Machine-learning estimates, not calculations

## Fm-3m Ag(110) on Fm-3m Ca(110)
surrogate r²SCAN+rVV10 results
work of separation: 1.97 J/m²

## PtAl(100) grown on LaH2(111)
surrogate r²SCAN+rVV10 results
work of separation: 2.21 J/m²

## Pnma GeSe(001) on Fm-3m KCl(110)
surrogate r²SCAN+rVV10 results
work of separation: 0.2 J/m²

## ThCl4(101) grown on Ca4As2O(101)
surrogate r²SCAN+rVV10 results
work of separation: 0.67 J/m²

## Lu(0001) grown on HfSi2(001)
surrogate r²SCAN+rVV10 results
work of separation: 3.21 J/m²

## InSe(0001) (P6_3/mmc) grown on GaS(0001)
surrogate r²SCAN+rVV10 results
work of separation: 0.21 J/m²

## Fm-3m ErAs(100) on Pm-3m MgAg(111)
surrogate r²SCAN+rVV10 results
work of separation: 1.35 J/m²

## ScB12(100) grown on triclinic HfZrO4(001) [baddeleyite (001)]
surrogate r²SCAN+rVV10 results
remark: this method failed a lab check: work of separation
work of separation: 2.6 J/m²

## P21/m MoTe2(001) on Pmmm KAuO2(010)
surrogate r²SCAN+rVV10 results
remark: this method failed a lab check: work of separation
work of separation: 0.22 J/m²

## NbC(100) grown on Ru7B3(11-20)
surrogate r²SCAN+rVV10 results
work of separation: 3.7 J/m²

## KLaS2(10-14) grown on CdZnTe2(112) [zincblende (110)]
surrogate r²SCAN+rVV10 results
work of separation: 0.45 J/m²

## B13C2(01-12) grown on CaTiO3(010)
surrogate r²SCAN+rVV10 results
remark: this method failed a lab check: work of separation
work of separation: 3.42 J/m²

## SrS(100) grown on TlInTe2(211)
surrogate r²SCAN+rVV10 results
work of separation: 0.46 J/m²

## Au(110) grown on FePt(001)
surrogate r²SCAN+rVV10 results
work of separation: 3.6 J/m²

## Nb3Ge(100) grown on SnO2(110)
surrogate r²SCAN+rVV10 results
remark: this method failed a lab check: work of separation
work of separation: 2.78 J/m²

## Fm-3m HfN(100) on Fm-3m LaBi(100)
surrogate r²SCAN+rVV10 results
work of separation: 1.29 J/m²

## V2O5(001) grown on ZnRh2O4(100)
surrogate r²SCAN+rVV10 results
work of separation: 0.83 J/m²

## Fm-3m Ir2P(110) on Fm-3m Mg2Si(110)
surrogate r²SCAN+rVV10 results
remark: this method failed a lab check: work of separation
work of separation: 3 J/m²

## PdTe(0001) grown on monoclinic BiVO4(010)
surrogate r²SCAN+rVV10 results
remark: this method failed a lab check: work of separation
work of separation: 0.74 J/m²

## VH2(110) grown on Zn2SnO4(001) [spinel (100)]
surrogate r²SCAN+rVV10 results
remark: this method failed a lab check: work of separation
work of separation: 2.3 J/m²

## ZrMo2O8(001) grown on CuAlSe2(110)
surrogate r²SCAN+rVV10 results
work of separation: 0.75 J/m²

## Ta2C(10-10) grown on MgO(100)
surrogate r²SCAN+rVV10 results
remark: this method failed a lab check: work of separation
work of separation: 1.7 J/m²

## P63/mmc Mg(0001) on F-43m GaN(110)
surrogate r²SCAN+rVV10 results
remark: this method failed a lab check: work of separation
work of separation: 1.58 J/m²

## Na(111) grown on As(0001)
surrogate r²SCAN+rVV10 results
work of separation: 0.65 J/m²

## Ir(110) grown on CuGaO2(01-12)
surrogate r²SCAN+rVV10 results
remark: this method failed a lab check: work of separation
work of separation: 2.05 J/m²

## Nb2C(100) grown on LaZn5(11-21)
surrogate r²SCAN+rVV10 results
work of separation: 3.34 J/m²

## PbS(100) grown on RbAgO(110)
surrogate r²SCAN+rVV10 results
work of separation: 0.42 J/m²

## I4/mcm Hf2Ge(112) on C2/m Nb6C5(11-1)
surrogate r²SCAN+rVV10 results
work of separation: 4.03 J/m²

## HfTe3(001) grown on CuAlS2(101)
surrogate r²SCAN+rVV10 results
remark: this method failed a lab check: work of separation
work of separation: 0.33 J/m²

## V3Ge(100) grown on HgCdTe2(001) [zincblende (100)]
surrogate r²SCAN+rVV10 results
remark: this method failed a lab check: work of separation
work of separation: 1.69 J/m²

## SnSe(100) (Pnma) grown on RbErO2(10-14)
surrogate r²SCAN+rVV10 results
work of separation: 0.49 J/m²

## Fm-3m KH(110) on Pnma PrScO3(001)
surrogate r²SCAN+rVV10 results
work of separation: 0.93 J/m²